Machine-learning estimates, not calculations

Crystal	Symmetry	System	Functional	Remark	Result
2H-MoS2	-	Ca substituting for Mo as a nearest neighbour of As substituting for S	ML-predicted HSE06	shallow levels aren't counted	ε(+1/0) above the valence band maximum 0.17 eV
bixbyite In2O3	-	substitutional Ca on the In sublattice beside C substituting for O	ML-estimated HSE06	-	complex binding energy, C_O(+2) + Ca_In(-1) → C_O–Ca_In(+1) 1.18 eV
4H-SiC	P63mc	Bi on C's site next to N on Si's site	surrogate HSE06	shallow levels aren't counted	ε(-1/-2) − E_V 2.96 eV
silicon	-	nearest-neighbor pair of a Fe atom at an interstitial site and Sn in place of one Si atom	ML-predicted HSE06	-	fixed-charge binding energy (q = +1) 0.04 eV
Si2N2O	Cmc21	fluorine substituting for oxygen paired with an O_N substitution	ML-estimated HSE06	shallow levels aren't counted	position of the 0/-2 level above the VBM 5.27 eV
fluorite CeO2	-	substitutional La on the Ce sublattice paired with a H interstitial	ML-HSE06	-	binding energy of the complex formed via La_Ce(0) + H_i(+1) → La_Ce–H_i(+1) 0.32 eV
YF3	-	N_i carrying total charge +3, orthorhombic	surrogate HSE06	-	migration energy 1.06 eV
beta-Si3N4	P63/m	Na on Si's site next to P on Si's site	estimated HSE06	-	energy gain upon Na_Si(0) + P_Si(+1) → Na_Si–P_Si(+1) 0.92 eV
wurtzite GaN	P63mc	Te_N-F_i complex	estimated HSE06	shallow levels aren't counted	transition level for +2/+1 relative to the VBM 0.58 eV
SiGe, ordered as zinc blende (the real alloy is random)	-	Bi on the Si sublattice as a nearest neighbour of As on the Si sublattice	ML-predicted HSE06	-	binding energy, neutral complex from neutral partners 0.45 eV
monoclinic HfO2	-	B_Hf-N_O complex	ML-HSE06	shallow levels aren't counted	+3/+2 level relative to the VBM 1.52 eV
zinc-blende ZnTe	-	+4 state of mobile interstitial Hf	ML-r2SCAN	-	hopping barrier for long-range diffusion 1.59 eV
β-Ga2O3	-	first-neighbour pair formed by the Fe_i defect and an interstitial H atom	estimated HSE06	-	binding energy of the complex formed via Fe_i(+1) + H_i(+1) → Fe_i–H_i(+2) -0.33 eV
crystalline InGaZnO4, with Ga and Zn ordered in rows	-	Te_O substitutional defect in the first coordination shell of a single In vacancy	ML-estimated HSE06	-	binding energy for E_F pinned at the valence band's top 5.87 eV
MgO	-	Ni_int carrying total charge +1, rock-salt	surrogate r2SCAN	-	migration barrier 0.29 eV
germanium	-	Sn substituting Ge and migrating via a Ge vacancy in charge state -2	ML-r2SCAN	-	energy barrier for diffusion (excluding formation) 1.16 eV
rutile SnO2	P42/mnm	single Nb atom replacing Sn in the first coordination shell of the Mg-on-Sn substitution	ML-estimated HSE06	shallow levels aren't counted	+1/0 ionization level above the VBM 0.51 eV
α-Al2O3	-	complex of Nb on the Al sublattice and the K interstitial at nearest-neighbour separation	ML-estimated HSE06	-	binding energy associated with Nb_Al(-1) + K_i(+1) → Nb_Al–K_i(0) 1.01 eV
C	-	interstitial Ag atom [-1], diamond-cubic	ML-predicted r2SCAN	-	hopping barrier for long-range diffusion 5.07 eV
zinc-blende InP	-	C_P substitution next to a nickel atom at an interstitial site	surrogate HSE06	-	fixed-charge binding energy (q = 0) 0.69 eV
monoclinic ZrO2	-	nearest-neighbour configuration of substitutional Fe on the Zr site and a vacancy on the O sublattice	ML-estimated HSE06	-	binding energy (positive if they attract) (Fe_Zr(-2) + v_O(0) → Fe_Zr–v_O(-2)) 0.55 eV
HfSiO4	I41/amd	single Cu interstitial adjacent to the Cl_i defect	surrogate HSE06	shallow levels aren't counted	ε(+3/+2) − E_V 1.55 eV
2H-AlN	-	complex of Li substituting for Al and Mn occupying one Al site at nearest-neighbour separation	ML-estimated HSE06	-	complex binding energy for total charge -2 0.35 eV
zinc-blende ZnSe	-	In at a site normally held by Zn as a nearest neighbour of Y occupying one Zn site	surrogate HSE06	-	charge-conserving binding energy for In_Zn(+1) + Y_Zn(+1) + 2 e⁻ → In_Zn–Y_Zn(0) -0.22 eV